Estimates, from a fitted model

For each compound: ML-estimated formation energy [eV per atom]; ML-estimated characteristic Debye temperature [kelvins]; ML-estimated thermal conductivity [W/(m K)]
AgH2F3, -1.5, 211, 1.1
K0.75Cs0.25P5.67, -0.24, 233, 2.1
SnY, -0.9, 281, 22
SnAlCaO4F, -3.0, 509, 4.1
CdCu2N2 [I4/mmm], 0.33, 304, 10
Ag2SeS4, -0.04, 169, 0.49
TaHO3, -2.5, 491, 5.2
Au3Na2, -0.31, 176, 48
Sr2Na, -0.02, 147, 29
Ni2HgO3, -1.0, 295, 4.4
Zn2Co [Fd-3m], -0.10, 350, 30
Tl2Pr, -0.48, 161, 12
Cu2ZrS3, -1.1, 255, 1.2
KRbCl4, -1.5, 155, 0.78
RhBr3 [P6_3/m], -0.58, 161, 1.9
MoSnO4, -1.9, 531, 7.5
Ce3Sb11, -0.64, 201, 8.0
Sc0.53Lu0.47CoO2.982 [Pnma], -2.6, 517, 3.9
Ga4GeO4, -1.7, 391, 5.0
Mo3Zr2O13, -2.5, 340, 3.9
SrSb2, -0.70, 203, 1.3
Pd2Y, -0.8, 268, 24
HfAs3, -0.65, 320, 6.6
PtTb4Se2O6, -2.9, 325, 2.6
AgNaS, -0.70, 255, 0.9
W2Fe3Nd5O18, -2.9, 417, 2.4
IO, -0.22, 148, 2.2
RbNdF4 [P-6], -4.0, 290, 2.1
RuI3F6, -1.4, 153, 1.3
Bi2SF4, -2.0, 221, 0.8
K7HS3O13, -2.0, 305, 1.0
Cr0.1Fe0.9N0.91, -0.25, 522, 17